Within ML-r2SCAN meta-GGA, dilute-limit Y incorporation in Cu is found to have an enthalpy of dissolution of the solute from its elemental form of 1.07 eV.